At the ML-r2SCAN+rVV10 level, Li3Sb (110) [Fm-3m] with a CoAl (110) [Pm-3m] overlayer, coincidence cell 3 (remark: this method failed a lab check) shows a work of separation of 1.82 J/m².
At the ML-DFT (r2SCAN) level, cubic Co3ErB (Pm-3m, No. 221) shows an energy of formation of -0.24 eV/atom.
According to ML-DFT (r2SCAN), tetragonal Pd7YSi2 (I4/mmm, No. 139) has a plasma frequency of 4.15 eV.
According to ML-r2SCAN+U and HSE06, monoclinic Fe4NaCs7Cl16F40 (P2_1/c, No. 14) has an electronic permittivity of 2.40.
At the ML-DFT (r2SCAN) level, Ru3Lu on amorphous HfO2 (remark: a learned potential made the glass; this method failed a lab check) shows an effective work function of 3.84 eV.
At the ML-DFT (r2SCAN) level, hexagonal SnCu6Zr20As23 (P-6m2, No. 187) shows an energy of formation of -1.02 eV/atom.
According to ML-DFT (r2SCAN), tetragonal ScZr4 (I4/mmm, No. 139) has a shear modulus of 35.1 GPa.
According to ML-DFT (r2SCAN), a-Te-In-Ga (32 at.% In and 17 at.% Ga, balance Te) (remark: a learned potential made the glass) has a static dielectric constant of 20.8.
According to ML-DD-RSH-CAM, K on Ba's site in BaSb2B2O7 (R32) (remark: further charges may be stable) has a transition level above valence band (0/-1) of 0.85 eV.
According to ML-r2SCAN+rVV10, a-Si-La-Al-O (cation ratio Si:La:Al = 71:23:6) (remark: a learned potential made the glass) has a Young's modulus of 69 GPa.
According to ML-DFT (r2SCAN), tetragonal AlAuPt2 (P4/nmm, No. 129) has a plasma frequency of 6.05 eV.
According to ML-r2SCAN with HSE06 band edges, oxygen on the arsenic site in monoclinic La3AsO3 (C2/m, No. 12) (remark: further charges may be stable) has a transition level above valence band (+1/0) of 0.88 eV.
According to ML-DFT (r2SCAN), tetragonal In2Pt9Pd (P4/mmm, No. 123) has a phonon-limited resistivity at 300 K of 28.0 μΩ cm.
At the ML-r2SCAN+rVV10 level, a-As-Te-Se-Ge (28 at.% Te, 15 at.% Se and 13 at.% Ge, balance As) (remark: a learned potential made the glass) shows a Young's modulus of 21.3 GPa.
According to ML-r2SCAN with hybrid band edges, a GaAs channel with an amorphous Si0.7B0.3O1.85 dielectric (remark: a learned potential made the glass; this method failed a lab check) has an electron barrier of 4.06 eV.
At the ML-r2SCAN+rVV10 level, Ga2AsP (112) [P-4m2] [zincblende (110)] with a WO3 (001) [P4/nmm] overlayer (remark: this method failed a lab check) shows a work of separation of 0.58 J/m².
According to ML-DFT (r2SCAN), amorphous Al95Ba2Ti3 oxynitride with 11% N (remark: a learned potential made the glass) has a formation energy of -2.88 eV/atom.
According to ML-r2SCAN+rVV10 with HSE06 band edges, V3B4 (001) [Immm] on a CdTe (110) [F-43m] substrate (remark: this method failed a lab check) has an electron barrier of 0.00 eV.
At the ML-r2SCAN+rVV10 level, a-La-Ti-Si-O (cation ratio La:Ti:Si = 57:32:11) (remark: a learned potential made the glass) shows a Young's modulus of 88 GPa.
According to ML-DFT (r2SCAN), Mg3Au2Ge (P4/mmm) has a predicted band gap of 0.00 eV.
According to ML-DFT (r2SCAN), the H impurity in Ru at T = 500 K has a free energy of segregation to grain boundaries of -0.51 eV.
According to ML-r2SCAN+rVV10, amorphous Ge13Sb13As8S66 (remark: a learned potential made the glass) has a formation energy of -0.18 eV/atom.
At the ML-r2SCAN+rVV10 level, a single Se ↔ Ag site swap in trigonal AgYSe2 (P-3m1, No. 164) (charge: 0) shows an energy to exchange two nearby atoms of 3.74 eV.
At the ML-r2SCAN+rVV10 level, a CuAu (101)/MgWO4 (−111) (wolframite type) stack (remark: this method failed a lab check) shows a work of separation of 0.63 J/m².